A fitted model's guesses for real and hypothetical materials

Task: estimate the ML-r2SCAN+rVV10 result for the (110) surface of SrZnSiSe4 [Ama2].
Answer: ionization potential (IP) 6.12 eV

Q: What does ML-DFT-HSE06 give for PtIn2Te5 [P-3]?
A: The predicted band-gap energy is 0.06 eV.

Q: What does ML-r2SCAN with hybrid band edges give for a Si channel with a Ta0.9Ga0.1O2.4 dielectric (remark: a learned potential made the glass; this method failed a lab check)?
A: The conduction-band offset ΔEc (Ta0.9Ga0.1O2.4 minus Si) is 0.64 eV.

Q: What does ML-r2SCAN+rVV10 with HSE06 band edges give for the rhombohedral Ba3P2O8(0001)/trigonal Ge2Sb2Te5(0001) interface?
A: The VBM of Ba3P2O8 relative to Ge2Sb2Te5 is -1.15 eV.

Q: What does ML-DFT-r2SCAN give for moëloite (Pb6Sb6S17)?
A: The elastic shear modulus is 14.6 GPa.

Task: estimate the ML-r2SCAN+rVV10 result for Fm-3m Li2Te(110) on P4/nmm Ba2OTe(001) (remark: this method failed a lab check).
Answer: W_sep 0.35 J m⁻²

Task: estimate the ML-r2SCAN with hybrid band edges result for a GaN channel with a Sr0.8Ga0.2O1.1 dielectric (remark: a learned potential made the glass; this method failed a lab check).
Answer: conduction-band offset ΔEc (Sr0.8Ga0.2O1.1 minus GaN) 1.20 eV

Q: What does ML-DFT-r2SCAN give for the (102) surface of AuTc [P42/mmc]?
A: The surface energy γ is 1.34 J m⁻².

Q: What does ML-DFT-r2SCAN give for Tl2Sb2O(PO4)2 [P21212]?
A: The hole effective mass mh* is 2.55 m0.

Q: What does ML-r2SCAN+rVV10 give for Sr2SiSe2S2 [P2_1/m] (remark: without LO-TO splitting)?
A: The ω_max(Γ) is 533 cm⁻¹.

Task: estimate the ML-HSE06+SOC result for Al0.75Ga0.25As/In0.25Ga0.75As on In0.3125Ga0.6875As(001) (remark: this method failed a lab check).
Answer: CBM of In0.25Ga0.75As relative to Al0.75Ga0.25As -0.58 eV

Q: What does an ML model of the study of adsorption in HSE06+D4 (starting from r2SCAN's structures) give for a (100) slab of Hg2SnS [P2_1/m]?
A: The C adsorption energy (HSE06+D4) is 4.80 eV.

Q: What does ML-DFT-HSE06 give for K2SeI4Br2 [I4/mmm]?
A: The predicted band-gap energy is 1.60 eV.

Q: What does ML-DFT-r2SCAN give for Ti2Mn5Sn [Pbam]?
A: The plasma frequency is 2.62 eV.

Task: estimate the ML-r2SCAN+rVV10 result for the hexagonal ZrTe(10-10)/cubic Cu(110) interface (remark: this method failed a lab check).
Answer: W_sep 1.33 J m⁻²

Task: estimate the ML-r2SCAN+rVV10 result for MgO-Al2O3-ZnO-HfO2 glass (25.1 mol% ZnO, 24 mol% HfO2 and 14.3 mol% Al2O3, balance MgO) (remark: a learned potential made the glass).
Answer: energy of formation -2.95 eV/atom